Surrogate-model predictions

We ran ML-estimated r²SCAN+rVV10 on Pt₃Ge(101) on a sodium bismuthate (0001) substrate (remark: this method failed a lab check: work of separation) and found that its work of separation per unit area is 1.58 J m⁻². We ran ML-estimated r²SCAN+rVV10 on P-3m1 TiTe2(0001) on Fd-3m LaPt2(100) and found that its work of separation per unit area is 1.39 J m⁻². When niobium triselenide (101̄) on a rubidium iodide (100) substrate is calculated with ML-estimated r²SCAN+rVV10 (remark: this method failed a lab check: work of separation), the work of separation per unit area is 0.22 J m⁻². We ran ML-estimated r²SCAN+rVV10 on OsAl₂(101) on a KLaTe₂(011̄2) substrate and found that its work of separation per unit area is 1 J m⁻². When divanadium carbide (010) on a bismuth telluride (0001) substrate is calculated with ML-estimated r²SCAN+rVV10 (remark: this method failed a lab check: work of separation), the work of separation per unit area is 1.64 J m⁻². When trinickel phosphide (101) on a tantalum digermanide (101̄0) substrate is calculated with ML-estimated r²SCAN+rVV10, the work of separation per unit area is 3.26 J m⁻². When titanium carbide (100) on a tetragonal barium titanate (100) substrate is calculated with ML-estimated r²SCAN+rVV10 (remark: this method failed a lab check: work of separation), the work of separation per unit area is 1.42 J m⁻². When Fd-3m LaRh2(100) on P4/nmm ZrSiS(001) is calculated with ML-estimated r²SCAN+rVV10, the work of separation per unit area is 1.88 J m⁻². When Hf₃Al₃C₅(0001) on a zirconium ditelluride (0001) substrate is calculated with ML-estimated r²SCAN+rVV10, the work of separation per unit area is 1.22 J m⁻². We ran ML-estimated r²SCAN+rVV10 on LuPd(100) on a niobium arsenide (103) substrate and found that its work of separation per unit area is 3.13 J m⁻². We ran ML-estimated r²SCAN+rVV10 on CuAu(101)/palladium silicide (0001) (remark: this method has passed no lab check, and failed one on pairs that react) and found that its interface separation energy is 2.58 J m⁻². We ran ML-estimated r²SCAN+rVV10 on terbium arsenide (100) on a zirconium nitride (100) substrate and found that its work of separation per unit area is 1.32 J m⁻². We ran ML-estimated r²SCAN+rVV10 on zinc chloride (100) on a monoclinic gallium oxide (100) substrate and found that its work of separation per unit area is 0.57 J m⁻². We ran ML-estimated r²SCAN+rVV10 on ruthenium dioxide (101) on a magnesium metavanadate (001) substrate (remark: this method failed a lab check: work of separation) and found that its work of separation per unit area is 1.37 J m⁻². We ran ML-estimated r²SCAN+rVV10 on Hf₂Ge(112) on a LuIr₂(111) substrate and found that its work of separation per unit area is 5.24 J m⁻². When P3112 V6C5(0001) on P-62m TaN(10-10) is calculated with ML-estimated r²SCAN+rVV10, the work of separation per unit area is 4.7 J m⁻². When Ru₂Si(010) on a CsHgF₃(110) substrate is calculated with ML-estimated r²SCAN+rVV10 (remark: this method failed a lab check: work of separation), the work of separation per unit area is 1.62 J m⁻². When IrGe₄(101̄1) on a tin dioxide (100) substrate is calculated with ML-estimated r²SCAN+rVV10 (remark: this method failed a lab check: work of separation), the work of separation per unit area is 1.25 J m⁻². We ran ML-estimated r²SCAN+rVV10 on Cmcm ZrSi(001) on Pnma NiGe(011) and found that its work of separation per unit area is 2.64 J m⁻². When dinickel boride (101) on a SmRh(100) substrate is calculated with ML-estimated r²SCAN+rVV10, the work of separation per unit area is 4.07 J m⁻². When chrome carbide (001) on a rhodium(111) substrate is calculated with ML-estimated r²SCAN+rVV10, the work of separation per unit area is 5.3 J m⁻². We ran ML-estimated r²SCAN+rVV10 on P63/mmc Ti2AlC(0001) on C2/c ZnSiO3(100) (remark: this method failed a lab check: work of separation) and found that its work of separation per unit area is 2.77 J m⁻². When Pnma Cr3C(010) on P63/mmc WB2(0001) is calculated with ML-estimated r²SCAN+rVV10, the work of separation per unit area is 6.74 J m⁻². When scandium digermanide (010) on a NdPt₂(100) substrate is calculated with ML-estimated r²SCAN+rVV10, the work of separation per unit area is 3.35 J m⁻². When silver(001)/Y-terminated yttrium diboride (0001) is calculated with ML-estimated r²SCAN+rVV10 (remark: this method has passed no lab check, and failed one on pairs that react), the interface separation energy is 2.44 J m⁻². When rhodium(100) on a cesium bromide (100) substrate is calculated with ML-estimated r²SCAN+rVV10 (remark: this method failed a lab check: work of separation), the work of separation per unit area is 0.76 J m⁻². We ran ML-estimated r²SCAN+rVV10 on Sc₅Si₃(101̄0) on a VTc(110) substrate and found that its work of separation per unit area is 4.2 J m⁻². When LaZn₅(101̄0) on a SrZn₂P₂(0001) substrate is calculated with ML-estimated r²SCAN+rVV10 (remark: this method failed a lab check: work of separation), the work of separation per unit area is 1.65 J m⁻². When CuZn(110)/rutile-structured titanium dioxide (100) is calculated with ML-estimated r²SCAN+rVV10 (remark: this method failed a lab check: a work of adhesion's change between two substrates), the interface separation energy is 0.57 J m⁻². When Cmcm Pd3S(110) on Immm CsS(011) is calculated with ML-estimated r²SCAN+rVV10 (remark: this method failed a lab check: work of separation), the work of separation per unit area is 0.81 J m⁻². We ran ML-estimated r²SCAN+rVV10 on R3m NiS(11-20) on Fm-3m MgO(100) (remark: this method failed a lab check: work of separation) and found that its work of separation per unit area is 0.61 J m⁻². We ran ML-estimated r²SCAN+rVV10 on P63/mmc C(0001) on P63/mmc Co(10-10) and found that its work of separation per unit area is 0.45 J m⁻².